Machine-learning estimates for materials that may not exist (not simulated directly)

With ML-DFT-r2SCAN, we obtain for Ti5Nb5B9W2C9 [P-42m, no. 111] a lowest plasma frequency of 2.53 eV. With ML-r2SCAN+rVV10 shifted to the HSE06 gap, we obtain for C26H22O10 [P-1] a refractive index at 589 nm of 1.90. Calculations on La2CaBi4 [P-4m2, no. 115] with ML-r2SCAN+rVV10 yield a lowest plasma frequency of 1.19 eV. Calculations on Rh2GeSb [Pmn21] with ML-DFT-r2SCAN yield a states at Fermi level with spin-orbit coupling of 0.155 per eV per atom.